Rough figures, taken from calculations and perturbed at random

| Crystal | Case | Theory | Remark | Binding energy for E_F pinned at mid-gap [eV] |
|---|---|---|---|---|
| 4H-SiC | Ti-on-Si substitution paired with the N_i defect at nearest-neighbour distance | approximate HSE06 | Ti_Si–N_i can rearrange into a lower defect; N_i can rearrange into a lower defect | 1.61 |